Rough figures, taken from calculations and perturbed at random

compound & case & method & complex binding energy (> 0 is attractive) for Fermi level in the middle of the gap [eV] \\
\hline
baddeleyite-type hafnium oxide & Si$_\text{Hf}$–W$_\text{Hf}$ pair & approximate HSE06 hybrid DFT & 0.52 \\